Learned estimates of DFT results for possibly hypothetical materials:

- UKS3 [Cmcm]: ML-r2SCAN+rVV10 largest gap in the vibrational density of states (VDOS) 42 cm^-1
- Ca4CdS5 [R3m]: ML-r2SCAN meta-GGA largest gap in the vibrational density of states (VDOS) 8 cm^-1
- CaB2C2 [Cmce]: ML-r2SCAN meta-GGA largest gap in the vibrational density of states (VDOS) 15 cm^-1
- RhYO3 [Pnma]: ML-r2SCAN meta-GGA largest gap in the vibrational density of states (VDOS) 8 cm^-1
- CaCrP2O7 [P-1]: ML-r2SCAN+U largest gap in the vibrational density of states (VDOS) 177 cm^-1
- AcBr3 [P63/m]: ML-r2SCAN+rVV10 largest gap in the vibrational density of states (VDOS) 0 cm^-1
- MnO8 [R-3m]: ML-r2SCAN meta-GGA largest gap in the vibrational density of states (VDOS) 908 cm^-1
- Cu2Tm2O5 [Pbam]: ML-r2SCAN meta-GGA largest gap in the vibrational density of states (VDOS) 10 cm^-1
- Ta2HfEr4BSe7 [C2/m]: ML-r2SCAN meta-GGA largest gap in the vibrational density of states (VDOS) 195 cm^-1
- CuBS2 [R3c]: ML-r2SCAN meta-GGA largest gap in the vibrational density of states (VDOS) 218 cm^-1
- SnY2HfS6 [P42/nmc]: ML-r2SCAN meta-GGA largest gap in the vibrational density of states (VDOS) 4 cm^-1
- Fe4MnGe2S10 [P-1]: ML-r2SCAN meta-GGA largest gap in the vibrational density of states (VDOS) 19 cm^-1
- Bi2Te3 [P21/c]: ML-r2SCAN+rVV10 largest gap in the vibrational density of states (VDOS) 2 cm^-1
- Rb2USe3S [Immm]: ML-r2SCAN+rVV10 largest gap in the vibrational density of states (VDOS) 94 cm^-1
- Ca2NF [R-3m]: ML-r2SCAN+rVV10 largest gap in the vibrational density of states (VDOS) 0 cm^-1
- Pm6H12Pd2Pt [I-4]: ML-r2SCAN+rVV10 largest gap in the vibrational density of states (VDOS) 513 cm^-1
- MnNaTl3Cl6 [R-3c]: ML-r2SCAN+U+rVV10 largest gap in the vibrational density of states (VDOS) 9 cm^-1
- LaGdSe3 [Pnma]: ML-r2SCAN+rVV10 largest gap in the vibrational density of states (VDOS) 0 cm^-1
- ZrTi2Ca3N6 [C2/m]: ML-r2SCAN meta-GGA largest gap in the vibrational density of states (VDOS) 7 cm^-1
- Na3WO4Cl [P4/nmm]: ML-r2SCAN meta-GGA largest gap in the vibrational density of states (VDOS) 423 cm^-1
- Sn3CaSr2Ba3 [P-3m1]: ML-r2SCAN meta-GGA largest gap in the vibrational density of states (VDOS) 4 cm^-1
- Co3Pd [Pm-3m]: ML-r2SCAN meta-GGA largest gap in the vibrational density of states (VDOS) 0 cm^-1
- AuRhCa2N [P4/mmm]: ML-r2SCAN meta-GGA largest gap in the vibrational density of states (VDOS) 263 cm^-1
- SnAlSrBaN [P21/m]: ML-r2SCAN+rVV10 largest gap in the vibrational density of states (VDOS) 249 cm^-1
- Cr2MnK6I12Br2 [P-31c]: ML-r2SCAN+U largest gap in the vibrational density of states (VDOS) 28 cm^-1
- ZnY2Fe [P4/mmm]: ML-r2SCAN meta-GGA largest gap in the vibrational density of states (VDOS) 2 cm^-1
- RuZnNd2O6 [P21/c]: ML-r2SCAN meta-GGA largest gap in the vibrational density of states (VDOS) 15 cm^-1
- TaSb3O7 [P1]: ML-r2SCAN meta-GGA largest gap in the vibrational density of states (VDOS) 31 cm^-1
- MgGe64 [P-43m]: ML-r2SCAN meta-GGA largest gap in the vibrational density of states (VDOS) 0 cm^-1
- Mg4Ca2Se3S2O [I-42d]: ML-r2SCAN+rVV10 largest gap in the vibrational density of states (VDOS) 36 cm^-1
- Ti2Cu2Nd2Ba2O11 [Pnma]: ML-r2SCAN meta-GGA largest gap in the vibrational density of states (VDOS) 16 cm^-1
- Sc2Si [I4/mmm]: ML-r2SCAN meta-GGA largest gap in the vibrational density of states (VDOS) 6 cm^-1